# ML estimates

ML-DFT (r2SCAN) run on face-centered cubic platinum, isolated Ba solute atom finished: enthalpy of dissolution of the solute from its elemental form = 1.43 eV